Neural-network predictions for possibly hypothetical materials (not simulated directly).

Calculations on a vacancy on the Na sublattice (VNa) in tetragonal NaZnAs (#129) (in the growth that favours it most) with ML-r²SCAN with HSE06 band edges (remark: further charges may be stable) yield a formation energy with Fermi level at valence band top (charge 0) of 0.5 eV.

With ML-r²SCAN+rVV10 with HSE06 band edges, we obtain for a Mn atom occupying a Sc lattice site (MnSc) in cubic Sc2GeSe4 (#227) (in the growth that favours it most) (remark: further charges may be stable) a formation energy with Fermi level at valence band top (charge 0) of 0.2 eV.

Calculations on F vacancy in K3ScF6 (P21/c) (in the growth that favours it most) with ML-r²SCAN with HSE06 band edges (remark: further charges may be stable) yield a formation energy with Fermi level at valence band top (charge 0) of 0.9 eV.

Calculations on a vacancy on the F sublattice (VF) in monoclinic BaIn2HfF8 (#10) (in the growth that favours it most) with ML-r²SCAN with HSE06 band edges (remark: further charges may be stable) yield a formation energy with Fermi level at valence band top (charge 0) of 1.9 eV.

Calculations on a Cr atom occupying a Hf lattice site (CrHf) in cubic Hf3GeO8 (#215) (in the growth that favours it most) with ML-r²SCAN with HSE06 band edges (remark: further charges may be stable) yield a formation energy with Fermi level at valence band top (charge 0) of 2.0 eV.

With ML-r²SCAN with HSE06 band edges, we obtain for an Al atom occupying a Hf lattice site (AlHf) in monoclinic hafnium oxide (#14) (in the growth that favours it most) (remark: further charges may be stable) a formation energy with Fermi level at valence band top (charge 0) of 2.9 eV.

Calculations on a vacancy on the Ba sublattice (VBa) in monoclinic Li2BaGeSe2S2 (#5) (in the growth that favours it most) with ML-r²SCAN with HSE06 band edges (remark: further charges may be stable) yield a formation energy with Fermi level at valence band top (charge 0) of 2.6 eV.

Calculations on a Fe atom occupying a Hf lattice site (FeHf) in orthorhombic strontium hafnate (#62) (in the growth that favours it most) with ML-r²SCAN with HSE06 band edges (remark: further charges may be stable) yield a formation energy with Fermi level at valence band top (charge 0) of 1.5 eV.

Calculations on a vacancy on the N sublattice (VN) in monoclinic Ga3AlN4 (#8) (in the growth that favours it most) with ML-r²SCAN with HSE06 band edges (remark: further charges may be stable) yield a formation energy with Fermi level at valence band top (charge 0) of 2.9 eV.

Calculations on an Al-on-In antisite defect (AlIn) in rhombohedral InAlSb2 (#160) (in the growth that favours it most) with ML-r²SCAN+rVV10 with HSE06 band edges (remark: further charges may be stable) yield a formation energy with Fermi level at valence band top (charge 0) of 0.0 eV.

Calculations on Al on Zn's site in CuZnGaSe3 (Cm) (in the growth that favours it most) with ML-r²SCAN with HSE06 band edges (remark: further charges may be stable) yield a formation energy with Fermi level at valence band top (charge 0) of 0.9 eV.

Calculations on Ru on Mg's site in MgMoN2 (P63/mmc) (in the growth that favours it most) with ML-r²SCAN with HSE06 band edges (remark: further charges may be stable) yield a formation energy with Fermi level at valence band top (charge 0) of 1.8 eV.

Calculations on a Sn atom occupying an In lattice site (SnIn) in orthorhombic indium gallium zinc oxide (#63) (in the growth that favours it most) with ML-r²SCAN with HSE06 band edges (remark: further charges may be stable) yield a formation energy with Fermi level at valence band top (charge 0) of 0.2 eV.

With ML-r²SCAN with HSE06 band edges, we obtain for a W atom occupying a Nb lattice site (WNb) in triclinic KLi4NbO5 (#2) (in the growth that favours it most) (remark: further charges may be stable) a formation energy with Fermi level at valence band top (charge 0) of 0.5 eV.

With ML-r²SCAN with HSE06 band edges, we obtain for a F atom occupying an O lattice site (FO) in monoclinic HfSnSi2O7 (#5) (in the growth that favours it most) (remark: further charges may be stable) a formation energy with Fermi level at valence band top (charge 0) of 2.0 eV.

Calculations on a Eu atom occupying a Mg lattice site (EuMg) in orthorhombic magnesium thioaluminate (#62) (in the growth that favours it most) with ML-r²SCAN with HSE06 band edges (remark: further charges may be stable) yield a formation energy with Fermi level at valence band top (charge 0) of 1.1 eV.

Calculations on a Hg-on-Zn antisite defect (HgZn) in trigonal HgZnTe2 (#156) (in the growth that favours it most) with ML-r²SCAN+rVV10 with HSE06 band edges (remark: further charges may be stable) yield a formation energy with Fermi level at valence band top (charge 0) of 0.0 eV.

Calculations on a vacancy on the Ge sublattice (VGe) in triclinic Bi6Ge3SO18 (#1) (in the growth that favours it most) with ML-r²SCAN with HSE06 band edges (remark: further charges may be stable) yield a formation energy with Fermi level at valence band top (charge 0) of 4.4 eV.

Calculations on Cr on Ge's site in GeSi2O6 (C2/c) (in the growth that favours it most) with ML-r²SCAN with HSE06 band edges (remark: further charges may be stable) yield a formation energy with Fermi level at valence band top (charge 0) of 0.8 eV.

With ML-r²SCAN with HSE06 band edges, we obtain for an As atom occupying a Ge lattice site (AsGe) in low-temperature Ru2Ge3 (in the growth that favours it most) (remark: further charges may be stable) a formation energy with Fermi level at valence band top (charge 0) of 0.8 eV.

Calculations on a Sn atom occupying an In lattice site (SnIn) in tetragonal In5As4P (#82) (in the growth that favours it most) with ML-r²SCAN+rVV10 with HSE06 band edges (remark: further charges may be stable) yield a formation energy with Fermi level at valence band top (charge 0) of 0.1 eV.

With ML-r²SCAN with HSE06 band edges, we obtain for a C atom occupying a N lattice site (CN) in trigonal aluminum nitride (#156) (in the growth that favours it most) (remark: further charges may be stable) a formation energy with Fermi level at valence band top (charge 0) of 2.0 eV.

Calculations on a Cl atom occupying a Te lattice site (ClTe) in monoclinic Cu2CdSnTe3S (#8) (in the growth that favours it most) with ML-r²SCAN+rVV10 with HSE06 band edges (remark: further charges may be stable) yield a formation energy with Fermi level at valence band top (charge 0) of 1.1 eV.

Calculations on La on Sr's site in SrMgAsF (P4/nmm) (in the growth that favours it most) with ML-r²SCAN with HSE06 band edges (remark: further charges may be stable) yield a formation energy with Fermi level at valence band top (charge 0) of 0.8 eV.

Calculations on an I atom occupying a Se lattice site (ISe) in cubic IrSbSe (#198) (in the growth that favours it most) with ML-r²SCAN with HSE06 band edges (remark: further charges may be stable) yield a formation energy with Fermi level at valence band top (charge 0) of 2.7 eV.

With ML-r²SCAN+rVV10 with HSE06 band edges, we obtain for a Si atom occupying a Ga lattice site (SiGa) in monoclinic AlGa2Sb3 (#9) (in the growth that favours it most) (remark: further charges may be stable) a formation energy with Fermi level at valence band top (charge 0) of 1.4 eV.

Calculations on a Li atom occupying a Zn lattice site (LiZn) in orthorhombic Zn4Te3Se (#31) (in the growth that favours it most) with ML-r²SCAN+rVV10 with HSE06 band edges (remark: further charges may be stable) yield a formation energy with Fermi level at valence band top (charge 0) of 0.9 eV.

Calculations on a Zn-on-S antisite defect (ZnS) in tetragonal HgZnSiS4 (#82) (in the growth that favours it most) with ML-r²SCAN+rVV10 with HSE06 band edges (remark: further charges may be stable) yield a formation energy with Fermi level at valence band top (charge 0) of 2.9 eV.

With ML-r²SCAN with HSE06 band edges, we obtain for a native P interstitial (P_i) in cubic AlGa3P4 (#215) (in the growth that favours it most) (remark: further charges may be stable) a formation energy with Fermi level at valence band top (charge 0) of 3.7 eV.

Calculations on a Zr atom occupying a Tm lattice site (ZrTm) in tetragonal Tm2Ti2O5S2 (#139) (in the growth that favours it most) with ML-r²SCAN with HSE06 band edges (remark: further charges may be stable) yield a formation energy with Fermi level at valence band top (charge 0) of 0.6 eV.

With ML-r²SCAN with HSE06 band edges, we obtain for a Tm-on-Ta antisite defect (TmTa) in M'-thulium tantalate (in the growth that favours it most) (remark: further charges may be stable) a formation energy with Fermi level at valence band top (charge 0) of 3.7 eV.

With ML-r²SCAN with HSE06 band edges, we obtain for a P atom occupying a Si lattice site (PSi) in tetragonal Be2GeSiAs4 (#82) (in the growth that favours it most) (remark: further charges may be stable) a formation energy with Fermi level at valence band top (charge 0) of 1.4 eV.